Task: estimate the ML-r2SCAN+U and HSE06 result for K3O6RhSc2 (space group #12).
Answer: highest polar longitudinal frequency 631 cm-1